Ti2LiO4 (space group No. 10) by ML-r²SCAN0 => electronic contribution to the dielectric constant 5.0
rubidium lanthanum tungstate (space group No. 12) by ML-DFT-HSE06 => electronic contribution to the dielectric constant 3.7
Cs3KCu2As2 (space group Pm) by ML-DFT-r2SCAN => high-frequency dielectric constant ε_∞ (r2SCAN) 6.3
Zn4Ag6Te5Pb10Se5F10 (space group No. 160) by ML-DFT-HSE06 => electronic contribution to the dielectric constant 8